BaPr2SrO5 (I4/mcm, no. 140), at T = 300 K | ML-DFT (r2SCAN) | monoisotopic lattice thermal conductivity: 2.09 W/(m·K)
non-crystalline Al-Mg-O (cation ratio Al:Mg = 82:18) | ML-r²SCAN+rVV10 (remark: a learned potential made the glass) | per-atom formation energy: -3.19 eV per atom
CuPd12In3 (P4/mmm, no. 123) | ML-DFT (r2SCAN) | predicted bandgap energy: 0.00 eV
Na2Sr5CeY2O11 (C2/m) | ML-DFT (r2SCAN) | isotopically pure average lattice thermal conductivity at room temperature (r2SCAN, BTE): 3.9 W/(m·K)
MgCdBiSb3 (P1, no. 1) | ML-r²SCAN+rVV10 | ΔEf: -0.09 eV per atom
Sr4Y2Al9In12Ag3 (C2/m, no. 12) | ML-DFT (r2SCAN) | ΔEf: -0.33 eV per atom
Pa-3 SrN2O6(111) contacted by P-6m2 TaN(11-20) | ML-r²SCAN+rVV10 with HSE06 band edges (remark: this method failed a lab check) | electron barrier height: 1.02 eV
LaScSi (P4/nmm, no. 129), (100) face | ML-DFT (r2SCAN) | E_surf: 1.18 J/m²
Ba6Cu2Zn7 (C2/m, no. 12), (201) face | ML-DFT (r2SCAN) | Ead of H using r²SCAN: -0.50 eV
CuMn2Zn3 (P4/mmm, no. 123), (100) face | ML-DFT (r2SCAN) | E_surf: 1.60 J/m²
Li8SiGeTe8 (P2_1, no. 4), (001) face | ML-DFT (r2SCAN) | ionization energy: 5.31 eV
non-crystalline Ti19.3Si17.8O40.3N22.6 | ML-DFT (r2SCAN) (remark: a learned potential made the glass) | ΔE_form: -2.21 eV per atom